{"compound": "31.6Al₂O₃-59.2SiO₂-9.2GeO₂ glass (mol%)", "method": "ML-r2SCAN+rVV10", "remark": "a learned potential made the glass", "formation energy [eV/atom]": -2.94}
{"compound": "Al₀.₅₅Si₀.₂₈Hf₀.₁₇O₀.₈₆₃N₀.₅₇₅ glass", "method": "ML-r2SCAN+rVV10", "remark": "a learned potential made the glass", "formation energy [eV/atom]": -2.41}
{"compound": "amorphous Hf36Al36Si28 oxide", "method": "ML-r2SCAN+rVV10", "remark": "a learned potential made the glass", "formation energy [eV/atom]": -3.31}
{"compound": "non-crystalline Fe₇₄Si₁₈B₈", "method": "ML-r2SCAN", "remark": "a learned potential made the glass", "formation energy [eV/atom]": -0.04}